Estimates from a network trained on simulations for real and hypothetical materials

Formula & Space group & System & Theory & Result \\
\hline
orthorhombic YVRh$_2$Sb$_2$ & Pmn2$_1$, orthorhombic & - & ML-r²SCAN & r2SCAN-calculated gap in the absence of spin-orbit effects 0.6 eV \\
monoclinic NaHg(PO$_4$)$_2$ & C2/m, monoclinic & 300 K & ML-r²SCAN & median free path ℓ of the phonons that carry heat 5 nm \\
trigonal K$_2$Zn(SiO$_4$)$_2$ & P-3, trigonal & - & ML-r2SCAN+U shifted to the HSE06 gap & refractive index n in the crystallographic c direction at λ = 589 nm 1.6 \\
Rh4HC5 & R-3m & neutral C vacancy & ML-r²SCAN & change in total cell magnetization due to one vacancy 0.00 Bohr magnetons \\